Estimates, from a fitted model

Columns: ML-estimated Debye θ [K]; ML-estimated formation enthalpy [eV/atom]; ML-estimated mean atomic volume [Å³]; ML-estimated thermal conductivity [W/(m K)]
MgSi2H10 364 0.02 12.4 3.48
Sr0.7La0.3FePO0.85 349 -1.79 17.0 2.94
NaMo2 303 0.28 18.4 27.0
NiHo6LaNO10 408 -3.40 13.6 1.84
Rh3Ni3Fe3V 399 -0.18 12.4 23.0
Fe3In3Lu 265 -0.17 18.0 8.6
HfZrTiNbCr (space group Im-3m) 238 -0.08 18.7 12.1
Ni4La3 193 -0.34 20 6.7
Pt2NbYGe2 300 -0.93 18.1 2.85
CuNbBeTaN6 453 -0.56 11.0 6.3
In0.15La0.85Cu1.25As2 282 -0.75 20 6.0
LaSe0.087S0.783O0.1 (space group Fm-3m, #225) 271 -2.42 25 20.3
CdRb2I4 98.5 -1.32 46 0.467
V0.2Ga0.8Se 225 -0.82 23 2.88
ClO3 206 -0.12 15.3 2.17
CuGaZnSe3 264 -0.68 22 2.86
Nd4Sr2CuSe10Pt 225 -1.77 25 0.78
CdTa3S6 237 -1.12 20 3.80
Na3GaSe2.4S0.6 221 -1.19 25 1.06
AgBiRh 186 -0.05 19.1 14.7
BSTi2 651 -1.25 13.1 31.1
MoYC2 (space group Pnma, #62) 543 -0.44 12.9 15.6
Ge4La3Pt4 232 -1.04 21 6.4
Sn3LaFe (space group I4mm, #107) 229 -0.45 24 11.3